Machine-learning estimates, not calculations

According to ML-predicted r²SCAN+rVV10, an I4/mmm Pt2Si(100)/C222_1 BaNb2O6(001) junction (remark: this method failed a lab check: work of separation) has an interfacial work of separation of 1.1 J/m².
At the ML-predicted r²SCAN+rVV10 level, a F-43m SiC(110)/Pnma ScAlO3(001) junction shows an interfacial work of separation of 3.8 J/m².
According to ML-predicted r²SCAN+rVV10, a Fm-3m ZrC(100)/P4/nmm BaHBr(001) junction (remark: this method failed a lab check: work of separation) has an interfacial work of separation of 0.4 J/m².
At the ML-predicted r²SCAN+rVV10 level, a Cmcm Fe3Al2Si4(001)/Cmcm ZrTe5(010) junction shows an interfacial work of separation of 1.2 J/m².
At the ML-predicted r²SCAN+rVV10 level, R-3m KPrO2(10-14) on I-4 ZnGa2S4(100) shows an interfacial work of separation of 0.6 J/m².
According to ML-predicted r²SCAN+rVV10, a Fm-3m Cu(100)/I4/m Ti4O5(101) junction has an interfacial work of separation of 2.8 J/m².
At the ML-predicted r²SCAN+rVV10 level, a P6_3/mmc AuSn(10-11)/I4/m Ta4N5(100) junction shows an interfacial work of separation of 2 J/m².
At the ML-predicted r²SCAN+rVV10 level, a P4_2/mnm Ti2N(111)/P6/mmm La10Si8O3(10-10) junction shows an interfacial work of separation of 2.8 J/m².
At the ML-predicted r²SCAN+rVV10 level, a Fd-3m LiGa(111)/Cmcm ZrSi2(021) junction shows an interfacial work of separation of 1.2 J/m².
At the ML-predicted r²SCAN+rVV10 level, a P6_3/mmc Ta4AlC3(0001)/I4/mcm Co2B(110) junction shows an interfacial work of separation of 5.3 J/m².
According to ML-predicted r²SCAN+rVV10, a Fd-3m MgCu2(100)/P6_3/mmc Hf2S(0001) junction has an interfacial work of separation of 3.3 J/m².
According to ML-predicted r²SCAN+rVV10, Pm-3m YZn(100) on P4/nmm CaHBr(001) (remark: this method failed a lab check: work of separation) has an interfacial work of separation of 0.3 J/m².
At the ML-predicted r²SCAN+rVV10 level, a C2/m Pt3Si(110)/P6/mmm BaAg5(11-21) junction shows an interfacial work of separation of 2.4 J/m².
At the ML-predicted r²SCAN+rVV10 level, a Pnma Pt2Ge3(100)/P4/nmm LaOF(101) junction (remark: this method failed a lab check: work of separation) shows an interfacial work of separation of 0.8 J/m².
According to ML-predicted r²SCAN+rVV10, Sr(001)/Mg-terminated KMgF3(001) (remark: this method failed a lab check: a work of adhesion's change between two substrates) has an interfacial work of separation of 0.4 J/m².
At the ML-predicted r²SCAN+rVV10 level, an I4_1/amd TbPO4(100)/Imma Ca3GeO(121) junction shows an interfacial work of separation of 1.2 J/m².
According to ML-predicted r²SCAN+rVV10, a P-6m2 NbN(10-10)/P2_13 PtAl(111) junction has an interfacial work of separation of 1.7 J/m².
At the ML-predicted r²SCAN+rVV10 level, a P6_3/mmc Nb4AlC3(0001)/Fm-3m VH2(111) junction shows an interfacial work of separation of 3.7 J/m².
At the ML-predicted r²SCAN+rVV10 level, a P2_1/m Ta2Se3(10-1)/Pm-3m CsCl(110) junction (remark: this method failed a lab check: work of separation) shows an interfacial work of separation of 0.4 J/m².
At the ML-predicted r²SCAN+rVV10 level, a R-3m RbTmS2(10-14)/R3m BaTiO3(11-20) junction shows an interfacial work of separation of 0.8 J/m².
According to ML-predicted r²SCAN+rVV10, a Fd-3m Bi2Ru2O7(111)/Im-3m Cr(111) junction has an interfacial work of separation of 3.7 J/m².
According to ML-predicted r²SCAN+rVV10, a Pm-3m ScRh3(111)/C2/c SnNb2O6(100) junction (remark: this method failed a lab check: work of separation) has an interfacial work of separation of 1.7 J/m².
At the ML-predicted r²SCAN+rVV10 level, Ca(001)/HfC(110) (remark: this method has passed no lab check, and failed one on pairs that react) shows an interfacial work of separation of 2.7 J/m².
At the ML-predicted r²SCAN+rVV10 level, Im-3m K(110) on Fd-3m LaRh2(100) shows an interfacial work of separation of 1 J/m².